Machine-learning estimates, not calculations

wurtzite GaN (P63mc), complex of one Ti atom in place of a host Ga atom and an interstitial F atom at nearest-neighbour separation by estimated HSE06 → binding energy for E_F pinned at mid-gap 0.97 eV
zinc-blende SiGe (F-43m), nearest-neighbor pair of a vacant Si site and Be replacing a Si atom, an ordered alloy by estimated HSE06 → binding energy (attraction positive) for Be_Si(-2) + v_Si(-1) → Be_Si–v_Si(-3) -0.36 eV
α-quartz SiO2, nearest-neighbor pair of a K atom at an interstitial site and Te in place of one O atom by surrogate HSE06 → energy gain upon Te_O(0) + K_i(+1) → Te_O–K_i(+1) 0.36 eV
monoclinic ZrO2, indium at a zirconium site next to scandium on the zirconium site by ML-HSE06 → stabilization energy of the pair in In_Zr(-1) + Sc_Zr(-1) → In_Zr–Sc_Zr(-2) -0.14 eV